Approximate values from a learned model for materials that may not exist.

rhombohedral HgIn (11-20) deposited on tetragonal AlInP2 (112) [zincblende (110)]
functional: ML-r2SCAN+rVV10
remark: this method failed a lab check
work of separation: 0.86 J/m²

monolayer HfSe2 on In(001)
functional: ML-r2SCAN+rVV10
unrelaxed work of separation: 0.43 J/m²

Na3Sb (sodium antimonide) [Fm-3m]
functional: ML-r2SCAN+rVV10
formation energy: -0.54 eV/atom

Zr3Ge2 [P4/mbm], (211) surface
functional: an ML model of the study of adsorption in HSE06+D4 (starting from r2SCAN's structures)
adsorption energy of O by HSE06+D4: -3.34 eV

amorphous Al30Si25Sn24Zr21 oxynitride with 39% N
functional: ML-r²SCAN
remark: a learned potential made the glass
static dielectric constant: 14.9

(100) ordered SrIn0.5Al1.5 surface [Cm]
functional: ML-r²SCAN
work function: 2.75 eV

Ba4BiPt4O11 (barium bismuth platinum oxide) [P-1]
functional: ML-r²SCAN
estimated band gap: 0.03 eV

(100) ScP3N3 surface [Pm-3m]
functional: ML-GGA-PBEsol
surface energy: 0.35 J/m2